Q: What does ML-RPBE give for a (110)-oriented surface of MnTiSe4 (manganese titanium selenide) (space group #10)?
A: The adsorption energy of O by RPBE is 1.1 eV.

Task: estimate the ML model of a dielectric-dependent hybrid+SOC result for the AgNbO3/PbHf0.75Ti0.25O3 heterojunction (substrate: Sr0.5Pb0.5Zr0.5Sn0.5O3(001)) (remark: this method failed a lab check).
Answer: hole barrier from the first layer into the second -0.1 eV